Estimates for ideal, clean interfaces

ML-estimated r2SCAN+rVV10 run on MoSi2-type TaNi₂(001)/cubic BaS(100) interface (remark: this method failed a lab check: work of separation) finished: work of separation = 1.48 J/m²
ML-estimated r2SCAN+rVV10 run on perovskite NdRhO₃(011)/tetragonal YPO₄(110) interface finished: work of separation = 1.47 J/m²
ML-estimated r2SCAN+rVV10 run on Fm-3m KH(100) on Fddd BaAu2P4(001) finished: work of separation = 0.69 J/m²
ML-estimated r2SCAN+rVV10 run on orthorhombic IrSi(011)/orthorhombic BaSiO₃(001) interface (remark: this method failed a lab check: work of separation) finished: work of separation = 1.45 J/m²
ML-estimated r2SCAN+rVV10 run on tetragonal TaTe₄(100)/cubic LaPt₂(111) interface finished: work of separation = 2.62 J/m²
ML-estimated r2SCAN+rVV10 run on fcc Au(111)/tetragonal CaMoO₄(001) interface (remark: this method failed a lab check: work of separation) finished: work of separation = 0.5 J/m²
ML-estimated r2SCAN+rVV10 run on hcp Os(0001)/trigonal CaI₂(0001) interface (remark: this method failed a lab check: work of separation) finished: work of separation = 0.39 J/m²
ML-estimated r2SCAN+rVV10 run on hexagonal MnSb(101̄0)/tetragonal Ni₃P(100) interface finished: work of separation = 2.31 J/m²
ML-estimated r2SCAN+rVV10 run on I4/mmm VNi3(101) on I4/mcm Ta2Ni(110) finished: work of separation = 5.54 J/m²
ML-estimated r2SCAN+rVV10 run on Fm-3m Co2MnSi(110) on P-3m1 Ni2In3(01-11) finished: work of separation = 2.52 J/m²
ML-estimated r2SCAN+rVV10 run on rhombohedral Y₂C(0001)/orthorhombic V₃B₄(001) interface finished: work of separation = 2.75 J/m²
ML-estimated r2SCAN+rVV10 run on tetragonal Ba₂Nb₅O₉(001)/monoclinic MoO₂(010) interface finished: work of separation = 2.12 J/m²
ML-estimated r2SCAN+rVV10 run on L10 NbIr(101)/cubic Pd₃Sn(111) interface finished: work of separation = 3.97 J/m²
ML-estimated r2SCAN+rVV10 run on L12 NbIr₃(110)/tetragonal Zr₃Te(100) interface finished: work of separation = 4.8 J/m²
ML-estimated r2SCAN+rVV10 run on R3m GeTe(11-20) on I-42d AgGaTe2(110) finished: work of separation = 0.67 J/m²
ML-estimated r2SCAN+rVV10 run on hexagonal NbSe₂(0001)/α-MoGe₂(100) interface finished: work of separation = 0.95 J/m²
ML-estimated r2SCAN+rVV10 run on ZrSi(210)–Ir(001) interface (remark: this method has passed no lab check, and failed one on pairs that react) finished: work of separation = 5.15 J/m²
ML-estimated r2SCAN+rVV10 run on C15 ZrW₂(110)/orthorhombic Pd₃B(001) interface finished: work of separation = 4.7 J/m²
ML-estimated r2SCAN+rVV10 run on NiSi(210)–Ce(001) interface (remark: this method has passed no lab check, and failed one on pairs that react) finished: work of separation = 3.4 J/m²
ML-estimated r2SCAN+rVV10 run on cubic TmAu(100)/orthorhombic Sr₂Si(001) interface (remark: this method failed a lab check: work of separation) finished: work of separation = 1.77 J/m²
ML-estimated r2SCAN+rVV10 run on cubic TiIr₃(100)/bcc Li(110) interface finished: work of separation = 3.26 J/m²
ML-estimated r2SCAN+rVV10 run on hexagonal NbB₂(112̄0)/cubic YZn(110) interface finished: work of separation = 3.33 J/m²
ML-estimated r2SCAN+rVV10 run on monoclinic InTaO₄(010)/orthorhombic Si₂N₂O(110) interface finished: work of separation = 2.85 J/m²
ML-estimated r2SCAN+rVV10 run on cubic HfW₂(110)/tetragonal MgF₂(110) interface (remark: this method failed a lab check: work of separation) finished: work of separation = 0.96 J/m²
ML-estimated r2SCAN+rVV10 run on tetragonal Hf₂Si(101)/fcc Al(100) interface finished: work of separation = 2.94 J/m²
ML-estimated r2SCAN+rVV10 run on tetragonal Zr₂Ni(110)/hexagonal Ti(0001) interface finished: work of separation = 3.97 J/m²
ML-estimated r2SCAN+rVV10 run on Pm-3m ScRh3(110) on F-43m ErNiSb(110) (remark: this method failed a lab check: work of separation) finished: work of separation = 3.3 J/m²
ML-estimated r2SCAN+rVV10 run on SnSe(010) (Cmcm)/cubic NaBr(100) interface finished: work of separation = 0.34 J/m²
ML-estimated r2SCAN+rVV10 run on fcc Cu(100)/orthorhombic PdSe₂(001) interface (remark: this method failed a lab check: work of separation) finished: work of separation = 1.5 J/m²
ML-estimated r2SCAN+rVV10 run on trigonal Ti₃O(101̄0)/fcc Pb(100) interface finished: work of separation = 2.3 J/m²
ML-estimated r2SCAN+rVV10 run on Pnnm PtGe2(110) on R-3m PdCoO2(01-12) finished: work of separation = 1.48 J/m²
ML-estimated r2SCAN+rVV10 run on P63/mmc Co(0001) on Fm-3m La(111) finished: work of separation = 3.36 J/m²